Machine-learning estimates, not calculations

| compound | functional | ideal work of separation (W_sep) [J/m²] |
|---|---|---|
| film of cubic cesium lead bromide (100) on cubic cesium lead chloride (110) | estimated r2SCAN+rVV10 | 0.3 |
| I41/a CaZnF4(001) on Pm-3m KMgH3(110) | estimated r2SCAN+rVV10 | 1.07 |